Machine-learning estimates for known or invented materials (not first-principles results)

[an ML model of a dielectric-dependent hybrid with spin–orbit coupling] β-AlxIn1−xGaO3 (x = 0.5)/β-(AlxIn1−x)2O3 (x = 0.75), strained to β-AlGaO3 (−201) (remark: this method failed a lab check): electron barrier from the first layer into the second = 0.93 eV
[an ML model of a dielectric-dependent hybrid with spin–orbit coupling] PbHfO3/CaHfO3, strained to NdGaO3 (001) (remark: this method failed a lab check): electron barrier from the first layer into the second = 2.41 eV
[an ML model of a dielectric-dependent hybrid with spin–orbit coupling] BaZrxTi1−xO3 (x = 0.25)/KTaxNb1−xO3 (x = 0.5), strained to K0.5Ag0.5NbO3 (001) (remark: this method failed a lab check): electron barrier from the first layer into the second = -0.19 eV
[an ML model of a dielectric-dependent hybrid with spin–orbit coupling] β-Al0.5Ga1.5O3/β-AlIn0.5Ga0.5O3 on β-Ga2O3(001) (remark: this method failed a lab check): electron barrier from the first layer into the second = -0.23 eV
[an ML model of a dielectric-dependent hybrid with spin–orbit coupling] LaScO3/Sr0.5Pb0.5SnO3 on AgNbO3(001) (remark: this method failed a lab check): electron barrier from the first layer into the second = -2.38 eV
[an ML model of a dielectric-dependent hybrid with spin–orbit coupling] β-Al1.25In0.25Ga0.5O3/β-In0.5Ga1.5O3 on β-Ga2O3(010) (remark: this method failed a lab check): electron barrier from the first layer into the second = -1.24 eV
[an ML model of a dielectric-dependent hybrid with spin–orbit coupling] β-Al2O3/β-Al1.25In0.5Ga0.25O3 on β-Al0.25Ga1.75O3(−201) (remark: this method failed a lab check): electron barrier from the first layer into the second = -1.14 eV
[an ML model of a dielectric-dependent hybrid with spin–orbit coupling] SrxCa1−xTiO3 (x = 0.5)/KTaO3, strained to La0.5Y0.5ScO3 (001) (remark: this method failed a lab check): electron barrier from the first layer into the second = -0.10 eV
[an ML model of a dielectric-dependent hybrid with spin–orbit coupling] SrSnO3/Ba0.5Ca0.5Zr0.25Hf0.75O3, strained to PbHf0.25Ti0.75O3 (001) (remark: this method failed a lab check): electron barrier from the first layer into the second = 1.63 eV
[an ML model of a dielectric-dependent hybrid with spin–orbit coupling] β-AlxIn1−xGaO3 (x = 0.75)/β-Sc0.75In0.5Ga0.75O3, strained to β-Ga2O3 (−201) (remark: this method failed a lab check): electron barrier from the first layer into the second = -0.16 eV
[an ML model of a dielectric-dependent hybrid with spin–orbit coupling] PbZrxTi1−xO3 (x = 0.5)/BiAlxSc1−xO3 (x = 0.25), strained to LaInO3 (001) (remark: this method failed a lab check): electron barrier from the first layer into the second = -0.08 eV
[an ML model of a dielectric-dependent hybrid with spin–orbit coupling] BaSnO3/LaSc0.5Lu0.5O3 on Sr0.5Ca0.5HfO3(001) (remark: this method failed a lab check): electron barrier from the first layer into the second = 3.79 eV
[an ML model of a dielectric-dependent hybrid with spin–orbit coupling] La0.5Y0.5InO3/CaZrO3 on LaScO3(001) (remark: this method failed a lab check): electron barrier from the first layer into the second = 0.63 eV
[an ML model of a dielectric-dependent hybrid with spin–orbit coupling] β-(AlxIn1−x)2O3 (x = 0.75)/β-Ga2O3, strained to β-Al0.5Ga1.5O3 (010) (remark: this method failed a lab check): electron barrier from the first layer into the second = -0.79 eV
[an ML model of a dielectric-dependent hybrid with spin–orbit coupling] β-AlInxGa1−xO3 (x = 0.5)/β-AlGaO3, strained to β-AlIn0.5Ga0.5O3 (010) (remark: this method failed a lab check): electron barrier from the first layer into the second = 0.95 eV
[an ML model of a dielectric-dependent hybrid with spin–orbit coupling] BaSnO3/KNbO3, strained to SrTiO3 (001) (remark: this method failed a lab check): electron barrier from the first layer into the second = -0.40 eV
[an ML model of a dielectric-dependent hybrid with spin–orbit coupling] β-Al0.5In0.25Ga1.25O3/β-AlxIn1−xGaO3 (x = 0.5), strained to β-In0.25Ga1.75O3 (−201) (remark: this method failed a lab check): electron barrier from the first layer into the second = -0.09 eV
[an ML model of a dielectric-dependent hybrid with spin–orbit coupling] KTaO3/LaxBi1−xScO3 (x = 0.5), strained to Ba0.5Sr0.5Zr0.75Sn0.25O3 (001) (remark: this method failed a lab check): electron barrier from the first layer into the second = 0.89 eV
[an ML model of a dielectric-dependent hybrid with spin–orbit coupling] KTaO3/LaScO3 on PrScO3(001) (remark: this method failed a lab check): electron barrier from the first layer into the second = 2.51 eV
[an ML model of a dielectric-dependent hybrid with spin–orbit coupling] LaxY1−xGaO3 (x = 0.5)/NaTaxSb1−xO3 (x = 0.5), strained to NaTa0.5Sb0.5O3 (001) (remark: this method failed a lab check): electron barrier from the first layer into the second = -1.05 eV
[an ML model of a dielectric-dependent hybrid with spin–orbit coupling] AgNbO3/KSbO3, strained to SrTiO3 (001) (remark: this method failed a lab check): electron barrier from the first layer into the second = -1.86 eV
[an ML model of a dielectric-dependent hybrid with spin–orbit coupling] Ba0.5Pb0.5Sn0.5Ti0.5O3/KNbO3, strained to SrSnO3 (001) (remark: this method failed a lab check): electron barrier from the first layer into the second = -1.37 eV
[an ML model of a dielectric-dependent hybrid with spin–orbit coupling] PbTiO3/LaGaO3, strained to LaAl0.75Sc0.25O3 (001) (remark: this method failed a lab check): electron barrier from the first layer into the second = 2.13 eV
[an ML model of a dielectric-dependent hybrid with spin–orbit coupling] β-(AlxIn1−x)2O3 (x = 0.75)/β-AlGaO3, strained to β-Al0.5Ga1.5O3 (−201) (remark: this method failed a lab check): electron barrier from the first layer into the second = -0.10 eV